ML-r²SCAN+rVV10 predicts that Zn2V2O7(021) covered by Ge(111) (remark: this method failed a lab check) has an ideal work of separation of 1.1 J/m2.
ML-r²SCAN+rVV10 predicts that Pb2O3(10-1) covered by Hf3Al3C5(0001) (remark: this method failed a lab check) has an ideal work of separation of 4.2 J/m2.
ML-r²SCAN+rVV10 gives WSe2(0001) covered by InBi(102) (remark: this method failed a lab check) an ideal work of separation of 0.3 J/m2.
ML-r²SCAN+rVV10 predicts that PtAs2(110) covered by NdScO3(100) (remark: this method failed a lab check) has an ideal work of separation of 1.1 J/m2.
ML-r²SCAN+rVV10 gives Pm-3m YZn(111) on Pnma Ir2Si(001) (remark: this method failed a lab check) an ideal work of separation of 4.1 J/m2.
ML-r²SCAN+rVV10 gives SrIn2P2(0001) covered by MgAl2O4(110) (remark: this method failed a lab check) an ideal work of separation of 1.1 J/m2.
ML-r²SCAN+rVV10 predicts that Pm-3m VIr3(100) on F-43m AlAs(110) (remark: this method failed a lab check) has an ideal work of separation of 3.4 J/m2.
ML-r²SCAN+rVV10 predicts that NbB(010) covered by LiPb(11-20) (remark: this method failed a lab check) has an ideal work of separation of 2.5 J/m2.
ML-r²SCAN+rVV10 predicts that NdSF(001) covered by CsGeI3(11-20), coincidence cell 2 (remark: this method failed a lab check) has an ideal work of separation of 0.2 J/m2.
ML-r²SCAN+rVV10 predicts that V2O5(001) covered by WSe2(0001) (remark: this method failed a lab check) has an ideal work of separation of 0.3 J/m2.
ML-r²SCAN+rVV10 gives Zr5Al3C(0001) covered by δ-NbN(100) (remark: this method failed a lab check) an ideal work of separation of 2.7 J/m2.
ML-r²SCAN+rVV10 predicts that HgCdO2(11-1) covered by InSe(0001) (P63/mmc) (remark: this method failed a lab check) has an ideal work of separation of 0.3 J/m2.
ML-r²SCAN+rVV10 gives Cu(100) covered by TiSi2(111) (Fddd), coincidence cell 3 (remark: this method failed a lab check) an ideal work of separation of 2.8 J/m2.
ML-r²SCAN+rVV10 predicts that hexagonal CdS(0001)A covered by NiF2(100) (remark: this method failed a lab check) has an ideal work of separation of 0.8 J/m2.
ML-r²SCAN+rVV10 gives AlAs(111)A covered by ε-GaSe(0001) (remark: this method failed a lab check) an ideal work of separation of 0.3 J/m2.
ML-r²SCAN+rVV10 predicts that ZnTe(110) covered by GeS(001) (remark: this method failed a lab check) has an ideal work of separation of 0.2 J/m2.